Crystal, Space group, Functional, Remark, Predicted bandgap [eV]
LaYFeCoF₁₂, C2, ML-HSE06, -, 4.2
Li8Be3V2N8, Ibca, ML-HSE06, -, 3.1
Ba₂CuS₃, Immm, ML-HSE06 with spin-orbit coupling, -, 0.1
Sr₃Cr₂TiO₉, Pnma, ML-HSE06, -, 2.0
CsK₁₂Tl₃Cr₈O₃₂, C2/c, ML-HSE06, -, 3.6
NpYAgSeTe₂, Cmcm, ML-HSE06, -, 0.8
La₃Y₂Al₁₂Co₃, P1, ML-HSE06, -, 0.0
SiGeMoPd₂Se₉, P-6m2, ML-HSE06, -, 0.4
Li₂(BF₄)F, C2/c, ML-HSE06, -, 10.3
Sr3CaCd2Cl6F6, P4/nmm, ML-HSE06, -, 5.3
Ca₂InCoO₆, P2₁/c, ML-HSE06, -, 1.5
CaSm2ZrO6, P21/m, ML-HSE06, 4f levels left out, 5.1
Cd₂TiSnO₆, P2₁/c, ML-HSEsol, -, 3.8
Na₂UCeS₄, P2/m, ML-HSE06, -, 0.8
GaSbBr, Pnna, ML-HSE06+D3, -, 2.2
Li2Cd3SnP4, Amm2, ML-HSE06, -, 0.9
NaAs₂, P2₁/c, ML-HSE06, -, 1.2
PbCuInH3, Pmn21, ML-DD-r2SCANH with spin-orbit coupling, -, 0.9
C₁₂H₁₆AgAuF₄N₄O₂, P-4, ML-HSE06, -, 4.7
NaMgAlAs₂, P2/m, ML-HSE06, -, 1.8
RaS₃O₉, C2, ML-HSE06, -, 4.6
Mn3H3BrCl2O3, P-6m2, ML-HSE06, -, 4.3
Sr₃YZr₂O₉, P-3m1, ML-HSE06, -, 0.0
Y6CO5, C2/m, ML-HSE06, -, 0.0